Machine-learning estimates for possibly hypothetical materials

Q: What does ML-r²SCAN and r²SCAN+rVV10 give for HgCd3Te4 (P-43m)?
A: The static dielectric constant is 13.1.

Q: What does ML-r²SCANh give for Be4AlC2HS (P63mc)?
A: The static dielectric constant is 11.6.

Q: What does ML-r2SCAN give for K6Li3Sc3Ir2F26 (P-1)?
A: The static dielectric constant is 7.4.

Task: estimate the ML-r2SCAN result for Ho3CuTeS7 (P63).
Answer: static dielectric constant 18.0